Ge21Sb12Se67 glass (at.%) by ML-r2SCAN+rVV10 (remark: a learned potential made the glass) → formation energy -0.2 eV/atom
TiVN2 in R-3m by ML-PBEsol → intrinsic resistivity at 300 K 35 μΩ-cm
Y2Cu3Ga6 in P-62m, Ga migration by the interstitial mechanism, path: the easiest by ML-r2SCAN on a learned potential's paths → migration energy barrier 0.3 eV
interface between Sc3In and c-BN(110) by ML-r2SCAN with HSE06 band edges (remark: this method failed a lab check) → n-type barrier height 3.2 eV
Al2In2Ga4SiSe12 in P-3m1 by ML-r2SCAN+rVV10 → isotopically pure average lattice thermal conductivity at 300 K (r2SCAN, BTE) 2.7 W/m-K
amorphous S53Sc47 oxynitride with 9% N by ML-HSE06 (remark: a learned potential made the glass) → estimated electronic band gap taking tail states into account 4.7 eV
As56Te21Se23 glass (at.%) by ML-r2SCAN+D3 (remark: a learned potential made the glass) → formation energy 0.1 eV/atom
Zn2TeS in Cm, Fe at the Zn position (Fe_Zn), in the growth that favours it most by ML-r2SCAN with HSE06 band edges (remark: further charges may be stable) → formation energy for EF in the middle of the band gap 0.3 eV
Ge21Se54S25 glass (at.%) by ML-r2SCAN+D3 (remark: a learned potential made the glass) → formation energy -0.1 eV/atom
Ce2(CN2)N2 in P-3m1 by ML-r²SCAN → αV/3 at 300 K 8 ×10⁻⁶ K⁻¹
IrRh2I9O27 in R-3 by ML-r2SCAN+rVV10 (remark: without LO-TO splitting) → ω_max(Γ) 832 cm-1
a-Ti0.7Ge0.3O1.71N0.19/GaN gate stack by ML-r2SCAN with hybrid band edges (remark: a learned potential made the glass; this method failed a lab check) → electron injection barrier 0.9 eV
(Sc2O3)0.709(HfO2)0.291 glass by ML-r2SCAN+rVV10 (remark: a learned potential made the glass) → ρ 5.0 g/cc
GeMoSe5 in P1, at 300 K by ML-r2SCAN+rVV10 → lattice thermal conductivity κl in the absence of isotopic disorder 4 W/m-K
CsLuS2 in P6_3/mmc by ML-r2SCAN+rVV10 → modulus of rigidity 31 GPa
(SrO)0.67(Ta2O5)0.117(GeO2)0.212 glass by ML-r²SCAN (remark: a learned potential made the glass) → estimated electronic band gap taking tail states into account 3.8 eV
Mg7Pt5S12 in P3m1 by ML-r2SCAN+U → modulus of rigidity 28 GPa
spinel magnesium orthogermanate, H interstitial (H_i), in the growth that favours it most by ML-r2SCAN with HSE06 band edges (remark: further charges may be stable) → formation energy for EF in the middle of the band gap 1.0 eV
CsRbSc2O4(101) surface in P4/nmm, from the bulk band edges by ML-HSE06 → valence band maximum below the vacuum level 4.6 eV
Cu3Al(100) deposited on ScAuSn(100) by ML-r2SCAN+rVV10 with HSE06 band edges (remark: this method failed a lab check) → n-type barrier height 0.3 eV
W2SiPt in P4_2/mmc by ML-r²SCAN → plasma energy ħω_p 3.5 eV
amorphous Sb51Ge6Se31S12 by an ML model of a learned potential → ρ 5.2 g/cc
Ba0.5Sr0.5Zr0.25Hf0.75O3/BiScO3 heterojunction grown on BaZrO3(001) by an ML model of a dielectric-dependent hybrid+SOC (remark: this method failed a lab check) → valence band offset of Ba0.5Sr0.5Zr0.25Hf0.75O3 with respect to BiScO3 -1.0 eV
a-Nb0.8Ti0.2O1.46N0.63/single-layer MoTe2 gate stack by ML-r2SCAN with hybrid band edges (remark: a learned potential made the glass; this method failed a lab check) → electron injection barrier -0.4 eV
ScRuAl4 in Pmma by ML-PBEsol → B0 110 GPa
amorphous La88Zr12 oxide by ML-r2SCAN+rVV10 (remark: a learned potential made the glass) → formation energy -3.7 eV/atom
(Al2O3)0.351(BaO)0.649 glass by ML-r2SCAN+rVV10 (remark: a learned potential made the glass) → Young's modulus 61 GPa
YTl4Ge4SbSe14 in Fmm2 by ML-r2SCAN+rVV10 → electron effective mass m* 0.7 m0
Ca22Sb6Te72 glass (at.%) by ML-r2SCAN+rVV10 (remark: a learned potential made the glass) → formation energy -0.4 eV/atom
GeC6As2H18Br4(110) surface in P2_1/c by ML-r2SCAN+rVV10 → surface formation energy 0.1 J m⁻²
TeO3(11-20)/RbYS2(10-14) heterointerface by ML-r2SCAN+rVV10 with HSE06 band edges → valence band offset of TeO3 with respect to RbYS2 -2.6 eV
K(110) on SiC(110) (zinc blende structure) by ML-r2SCAN+rVV10 with HSE06 band edges → n-type barrier height 0.3 eV